Surrogate-model predictions

We ran surrogate r²SCAN+rVV10 on Pnma IrGe(011) on Pnma GeS(100) (remark: this method failed a lab check: work of separation) and found that its work of separation is 1.14 J/m².

When B-terminated MoB₂ (0001) covered by Ir (001) is calculated with surrogate r²SCAN+rVV10 (remark: this method has passed no lab check, and failed one on pairs that react), the work of separation is 4.98 J/m².